These calculated values have been blurred a little, so none is exact

monoclinic HfO2 (P21/c), Mg on Hf's site next to a vacancy of O | approximate DFT-HSE06 (remark: the host may rearrange around Mg_Hf–v_O(+2)) | transition level above valence band (+2/0) 0.8 eV